Surrogate-model predictions

Formula	Theory	Remark	Ideal work of separation [J/m2]
Nb₃Sn(110) (Pm-3n) grown on Te(10-10) (P3₁21)	surrogate r²SCAN+rVV10	this method failed a lab check: work of separation	3.8
Cr₅B₃(001) (I4/mcm) grown on Sb₂S₃(100) (Pnma)	surrogate r²SCAN+rVV10	this method failed a lab check: work of separation	3.5
MoSi₂(110) (I4/mmm) grown on PtSn₂(111) (Fm-3m)	surrogate r²SCAN+rVV10	-	1.9
Al(110) (Fm-3m) grown on CsCl(100) (Pm-3m)	surrogate r²SCAN+rVV10	this method failed a lab check: work of separation	0.4
Pmmn Ag3Sn(100) on Pm-3m Fe4N(111)	surrogate r²SCAN+rVV10	-	2.9
Sr(0001) (P6₃/mmc) grown on Nb₃Pt(111) (Pm-3n)	surrogate r²SCAN+rVV10	-	2.4
ZrRu(100) (Pm-3m) grown on ScAlO₃(100) (Pnma)	surrogate r²SCAN+rVV10	this method failed a lab check: work of separation	2.4
CrO₂(110) (P4₂/mnm) grown on HfTe₂(0001) (P-3m1)	surrogate r²SCAN+rVV10	-	0.7
AlGaN₂(010) (Pmc2₁) [wurtzite (10-10)] grown on RbDyS₂(0001) (R-3m)	surrogate r²SCAN+rVV10	-	0.3
Fm-3m Cu(111) on P-3m1 SiTe2(01-11)	surrogate r²SCAN+rVV10	-	1.6
CaMoO₄(001) (I4₁/a) grown on CdO(100) (Fm-3m)	surrogate r²SCAN+rVV10	-	0.5
Fm-3m Ca(100) on P42/mnm IrO2(110)	surrogate r²SCAN+rVV10	-	3.9